Estimates, from a fitted model

For each compound: ML-estimated band gap [eV]; ML-estimated shear modulus μ [GPa]; ML-estimated thermal conductivity [W/(m K)]
PtCr6Ca3O14 | 1.96 90 3.5
InO2.6H0.4 [#221] | 3.33 44 5.5
LiCsSeO4 | 5.41 13 1.3
FeKI4 | 2.34 5.5 0.76
Hg0.02Cd0.98TeSb0.01 | 1.36 14 2.5
Cs2Se0.98Te0.02 | 3.23 6.0 0.70
Mg0.25Cu0.75O | 1.26 60 6.0
Ag2Co2S13Sm6 | 1.39 33 1.0
TmSn2SbO6 | 2.69 42 2.7
In0.07Ga0.93As0.9P0.1 | 1.44 44 8
Rb0.3K0.7GaTe2 | 1.59 11 0.9
Hf2Si2Hg4Se9S3 | 1.92 17 0.46
Al2Sr3H5O4F7 | 8.00 34 1.7
Bi3KO5 | 2.77 20 1.5
Mo0.7Sb0.3S2 | 1.39 28 8
Pt3AgTaK8S10 | 1.87 11 0.77
AlCsI3 | 3.41 4.7 0.41
La2MoS5 | 1.07 36 1.7
Ge1.01In0.01Al0.01Te0.95Ir0.05 | 0.67 21 1.4
Al3Nd2Ag3O9 | 3.13 66 2.8
AgAlTeSe | 2.31 17 0.73
Li0.01Ag0.99BiS2 | 0.89 17 0.40
CaZrO0.12S2.88 | 2.17 39 1.6
Mo5Zn2Pr6O26 | 3.24 41 2.0
WTaLaO6 | 1.61 61 3.2
Li0.62Ag0.38InSe2 | 1.78 15 1.2
In0.95Ag0.05S [#225] | 1.39 20 1.3
Ba0.9Sr1.1ZnWO6 | 3.59 60 2.3
Ho2S2CN2 | 3.38 26 4.1
HgCa2Se3 | 2.07 21 0.9
Ag2Mg3Ge2S8 | 2.85 20 0.8
CdTlI3 | 2.71 9 0.32